These calculated values have been blurred a little, so none is exact

We ran approximate HSE on Si on In's site next to Te on As's site in CuAu-I ordered InGaAs2 (P-4m2) (an ordered alloy) and found that its pair binding energy (Fermi level in the middle of the gap, energy cost of separating the pair) is -0.53 eV.
When a pair made of a Sn substitutional and a S substitutional (SnSi–SSi) in c-elemental silicon is calculated with approximate HSE, the pair binding energy ((S_Si–Sn_Si)²⁺ formed from S_Si²⁺ + Sn_Si⁰, energy cost of separating the pair) is 0.4 eV.
We ran approximate HSE on a pair made of a native C interstitial and a S substitutional (C_i–S_C) in carbon (Fd-3m) (remark: the host may rearrange around S_C–C_i(-1)) and found that its pair binding energy ((S_C–C_i)⁻ formed from S_C⁰ + C_i⁻, energy cost of separating the pair) is 5.83 eV.
We ran approximate HSE on a pair made of Ta substituting for Hf and Sc substituting for Hf (TaHf–ScHf) in o-hafnium dioxide (Pca2_1) and found that its pair binding energy ((Sc_Hf–Ta_Hf)²⁻ formed from Sc_Hf⁻ + Ta_Hf⁻, energy cost of separating the pair) is -0.59 eV.
When a pair made of Fe substituting for Ga and B substituting for Ga (FeGa–BGa) in hexagonal gallium mononitride is calculated with approximate HSE, the pair binding energy (neutral defects, energy cost of separating the pair) is 0.07 eV.
When a pair made of F at an interstitial site and O substituting for C (F_i–O_C) in 4H-carborundum is calculated with approximate HSE, the pair binding energy (neutral defects, energy cost of separating the pair) is 4.45 eV.
When a pair made of Li at an interstitial site and Li substituting for Ga (Li_i–Li_Ga) in β-gallia is calculated with approximate HSE, the pair binding energy ((Li_Ga–Li_i)⁻ formed from Li_Ga²⁻ + Li_i⁺, energy cost of separating the pair) is 1.24 eV.
When a pair made of H at an interstitial site and O substituting for As (H_i–O_As) in B3 aluminium arsenide is calculated with approximate HSE, the pair binding energy ((O_As–H_i)²⁺ formed from O_As⁺ + H_i⁺, energy cost of separating the pair) is 0.02 eV.
We ran approximate HSE on Y on Al's site next to Zr on Al's site in wurtzite AlN (P63mc) and found that its pair binding energy (Fermi level at the conduction band minimum, energy cost of separating the pair) is 0.54 eV.
We ran approximate HSE on F on O's site next to a vacancy of Hf in HfSiO4 (I41/amd) and found that its pair binding energy ((F_O–V_Hf)⁻ formed from F_O⁺ + V_Hf²⁻, energy cost of separating the pair) is 1.94 eV.
We ran approximate HSE on W on Hf's site next to Y on Zr's site in HfZrO4 (Pc) (an ordered alloy) (remark: some electrons of W_Hf–Y_Zr(-5) may be the host's own; some electrons of W_Hf(-4) may be the host's own) and found that its pair binding energy ((W_Hf–Y_Zr)⁵⁻ formed from W_Hf⁴⁻ + Y_Zr⁻, energy cost of separating the pair) is -0.86 eV.
We ran approximate HSE on a pair made of Si substituting for B and Si substituting for B (SiB–SiB) in zinc-blende boron monoarsenide and found that its pair binding energy (Fermi level at the conduction band minimum, energy cost of separating the pair) is 0.25 eV.
When a pair made of H at an interstitial site and F substituting for O (H_i–F_O) in C-type yttrium(III) oxide is calculated with approximate HSE, the pair binding energy ((F_O–H_i)⁰ formed from F_O⁺ + H_i⁻, energy cost of separating the pair) is -0.25 eV.
We ran approximate HSE on a pair made of H at an interstitial site and Ge substituting for La (H_i–Ge_La) in hexagonal lanthanum(III) oxide and found that its pair binding energy ((Ge_La–H_i)²⁺ formed from Ge_La⁺ + H_i⁺, energy cost of separating the pair) is 0.54 eV.
We ran approximate HSE on a pair made of F at an interstitial site and Nb substituting for Zr (F_i–Nb_Zr) in monoclinic zirconium oxide (remark: Nb_Zr–F_i(+2) can rearrange into a lower defect; Nb_Zr–F_i(+2) is lower with its parts further apart; Nb_Zr–F_i can rearrange into a lower defect; the host may rearrange around Nb_Zr–F_i(+2); F_i(+1) can rearrange into a lower defect; F_i can rearrange into a lower defect) and found that its pair binding energy ((Nb_Zr–F_i)²⁺ formed from Nb_Zr⁺ + F_i⁺, energy cost of separating the pair) is 0.11 eV.
When a pair made of Hf substituting for Al and Hf substituting for Al (HfAl–HfAl) in theta-aluminium oxide is calculated with approximate HSE (remark: the host may rearrange around Hf_Al–Hf_Al(-2)), the pair binding energy (Fermi level at the conduction band minimum, energy cost of separating the pair) is 0.63 eV.
When a pair made of an O vacancy and Mg substituting for Zn (VO–MgZn) in indium gallium zinc oxide (P2/m) (ordered mixed crystal) is calculated with approximate HSE, the pair binding energy (neutral defects, energy cost of separating the pair) is -0.23 eV.
When N on O's site next to N on O's site in anatase TiO2 (I41/amd) is calculated with approximate HSE (remark: N_O–N_O(+8) has rearranged away from the named sites; N_O–N_O(+8) may not be converged; a level of N_O–N_O may be missing), the pair binding energy ((N_O–N_O)⁸⁺ formed from N_O⁴⁺ + N_O⁴⁺, energy cost of separating the pair) is 0.48 eV.
When B on Mg's site next to Li on Mg's site in MgO (Fm-3m) is calculated with approximate HSE, the pair binding energy ((B_Mg–Li_Mg)⁻ formed from B_Mg⁰ + Li_Mg⁻, energy cost of separating the pair) is 0.53 eV.
When a pair made of In substituting for Cd and As substituting for Te (InCd–AsTe) in zinc-blende cadmium(II) telluride is calculated with approximate HSE (remark: the host may rearrange around As_Te(+1)), the pair binding energy (Fermi level at the valence band maximum, energy cost of separating the pair) is 0.44 eV.
We ran approximate HSE on a pair made of O at an interstitial site and an Al substitutional (O_i–Al_Ge) in diamond-cubic germanium (Fd-3m) and found that its pair binding energy (neutral defects, energy cost of separating the pair) is 0.07 eV.
We ran approximate HSE on a pair made of N substituting for O and Ga substituting for In (NO–GaIn) in bixbyite indium sesquioxide and found that its pair binding energy (neutral defects, energy cost of separating the pair) is 0.19 eV.
We ran approximate HSE on a pair made of Zr substituting for Si and Mg substituting for Si (ZrSi–MgSi) in low quartz (silicon(IV) oxide) and found that its pair binding energy (Fermi level at the conduction band minimum, energy cost of separating the pair) is -0.52 eV.
When a pair made of Hf substituting for Ge and Al substituting for Ge (HfGe–AlGe) in alpha-quartz germanium oxide is calculated with approximate HSE, the pair binding energy ((Al_Ge–Hf_Ge)⁰ formed from Al_Ge⁰ + Hf_Ge⁰, energy cost of separating the pair) is 0.03 eV.
When a phosphorus–gallium divacancy (VP–VGa) in cubic gallium monophosphide is calculated with approximate HSE (remark: v_Ga can rearrange into a lower defect; v_P can rearrange into a lower defect), the pair binding energy ((V_Ga–V_P)²⁻ formed from V_Ga³⁻ + V_P⁺, energy cost of separating the pair) is 2.75 eV.
We ran approximate HSE on a pair made of Sn substituting for Ga and Be substituting for Ga (SnGa–BeGa) in zinc-blende gallium monoarsenide and found that its pair binding energy (neutral defects, energy cost of separating the pair) is 1.54 eV.
We ran approximate HSE on a pair made of Mg substituting for B and Be substituting for B (MgB–BeB) in hexagonal boron nitride (remark: Be_B–Mg_B(-1) has rearranged away from the named sites) and found that its pair binding energy ((Be_B–Mg_B)⁻ formed from Be_B⁻ + Mg_B⁰, energy cost of separating the pair) is 0.36 eV.
When a vacancy of O next to a vacancy of O in wurtzite BeO (P63mc) is calculated with approximate HSE, the pair binding energy ((V_O–V_O)⁺ formed from V_O⁰ + V_O⁺, energy cost of separating the pair) is 0.17 eV.